Rough figures, taken from calculations and perturbed at random.

Approximate r²SCAN+rVV10 with HSE06 band edges predicts the conduction band lineup (Cu2WS4 measured from MoSTe) for the Cu2WS4/MoSTe vdW heterojunction to be about -0.91 eV.
Approximate DFT-HSE06 puts the binding energy (neutral pair from neutral constituents, energy released on pairing) for a sulfur–silicon defect pair (S_Ge–Si_Ge) in diamond-cubic germanium (Fd-3m, #227) at about 0.9 eV.
The binding energy (n-type limit, EF = Ec, energy released on pairing) for Be on Al's site next to Ti on Al's site in wurtzite AlN (P63mc), according to approximate DFT-HSE06, is about -0.5 eV.
The approximate DFT-HSE06 number for the binding energy (neutral pair from neutral constituents, energy released on pairing) of P on Si's site next to Y on Zr's site in ZrSiO4 (I41/amd) is 5.89 eV.
System: a silicon–silicon defect pair (Si_Sc–Si_Sc) in C-type scandia; functional: approximate DFT-r2SCAN; (0/-2) thermodynamic transition level above the valence band edge: 3.63 eV.
Approximate DFT-HSE06 predicts the metastable (-1/-2) thermodynamic transition level above the valence band edge for a cadmium–lithium defect pair (Cd_Ga–Li_Ga) in wurtzite gallium nitride to be 1.3 eV.
[approximate DFT-HSE06] The metastable (+6/+5) thermodynamic transition level above the valence band edge for an aluminum–carbon defect pair (Al_In–C_O) in bixbyite indium(III) oxide (Ia-3, #206) (remark: Al_In–C_O(+6) may not be converged) is 1.89 eV.
